Pa-3 MgSe2(110) on P-42m AgIn5Se8(001) / ML-r²SCAN+rVV10 / interface dipole 0.18 eV
GaSb(110)/Cu₂ZnSiTe₄(001) interface / ML-r²SCAN+rVV10 / interface dipole -0.03 eV